Tb2Tl in Pmmn / ML-r²SCAN / shear modulus of elasticity 27.9 GPa